To the reader: each result here is what a machine-learned model estimates the named functional would give, not a calculation or measurement. Some random noise has been added.

The entry for interstitial Au and a single Ni atom replacing Si in adjacent positions in the SiGe, ordered as zinc blende (the real alloy is random) lattice records the ML-estimated HSE06 pair binding energy (energy of the isolated neutral defects minus that of the neutral pair) as about 1.51 eV.
Our ML-estimated HSE06 estimate of the pair binding energy (neutral charge states, negative if unbound) for a defect pair in SiGe, ordered as zinc blende (the real alloy is random) with a single vanadium interstitial next to the Zr interstitial is about 1.2 eV.
Checked the ML-estimated HSE06 binding energy (cost of moving the two defects far apart, all species neutral) for a complex of Se occupying one Ge site and an extra Zr atom between lattice sites at nearest-neighbour separation in germanium and got about 1.44 eV.
For Ge (Fd-3m) with Be at a site normally held by Ge sitting right next to a substitutional Re atom, the pairing energy (isolated neutral defects minus neutral pair, positive if bound) expected from ML-estimated HSE06 is 0.24 eV.
Next is the vacancy-dopant cluster MgTe2V in Si, where ML-estimated HSE06 puts the total binding energy (energy released on assembling the neutral cluster from isolated neutral defects) at 8.1 eV.
Next is a complex of one vacancy and three Mg and one Sn on adjoining lattice sites in germanium (remark: all defects neutral), where ML-estimated HSE06 puts the total binding energy at 4.67 eV.
Next is the nearest-neighbour configuration of the Au-on-Si substitution and Fe occupying one Si site in SiGe (F-43m), where ML-estimated HSE06 puts the neutral binding energy (referenced to the two isolated neutral defects, positive if pairing is favoured) at 0.4 eV.
This section concerns a complex of Be occupying one Si site and interstitial C at nearest-neighbour separation in SiGe, ordered as zinc blende (the real alloy is random), whose binding energy (neutral pair relative to its separate neutral parts, positive if bound) in ML-estimated HSE06 is 1.9 eV.
If ML-estimated HSE06 is used for Co occupying one Si site with one Li atom in an interstitial position as its nearest neighbour in SiGe, ordered as zinc blende (the real alloy is random), the resulting defect-pair binding energy (all species neutral, positive for attraction) is 1.30 eV.
